ML-r²SCAN+U gives Na₂PbCl₄ [Pnma, No. 62] a CBM effective mass of 1.52 m₀.
ML-DFT (r2SCAN) predicts that Zr₂PdPtSn₂ [Pm, No. 6] has a CBM effective mass of 0.83 m₀.
ML-r²SCAN+rVV10 gives Bi₆PdS₂O₉ [Ibam, No. 72] a CBM effective mass of 0.58 m₀.
ML-DFT (r2SCAN) predicts that Al₂GeO₅ [Cc, No. 9] has a CBM effective mass of 0.41 m₀.
ML-DFT (r2SCAN) gives CsIO3 [Pmn21] a CBM effective mass of 0.75 m₀.
ML-DFT (r2SCAN) predicts that Na₄Au₂BiAs [Amm2, No. 38] has a CBM effective mass of 0.205 m₀.
ML-r²SCAN+rVV10 gives In₃ICl₂F₆ [P2₁, No. 4] a CBM effective mass of 0.39 m₀.
ML-r²SCAN+U+rVV10 gives KMnInCl4 [P21/m] a CBM effective mass of 1.27 m₀.
ML-r²SCAN+rVV10 gives ZnAu₂GeS₄ [I4̄, No. 82] a CBM effective mass of 0.112 m₀.
ML-DFT (r2SCAN) gives Be₂GeON₂ [C2, No. 5] a CBM effective mass of 0.45 m₀.
ML-r²SCAN+rVV10 gives KInHgCl₆ [P312, No. 149] a CBM effective mass of 0.73 m₀.
ML-r²SCAN+rVV10 predicts that RbEu(C₂O₄)(CrO₃)·3H₂O [P1̄, No. 2] has a CBM effective mass of 24.7 m₀.
ML-r²SCAN+rVV10 gives LiSrScCl₆ [P3̄1c, No. 163] a CBM effective mass of 15.7 m₀.
ML-DFT (r2SCAN) gives Zn₂TeO₅ [P2₁/c, No. 14] a CBM effective mass of 0.30 m₀.
ML-r²SCAN+rVV10 predicts that RaPb₃Cl₈ [Pm3̄m, No. 221] has a CBM effective mass of 0.56 m₀.
ML-DFT (r2SCAN) predicts that Rb₂AgSbO₄ [P4/mmm, No. 123] has a CBM effective mass of 0.35 m₀.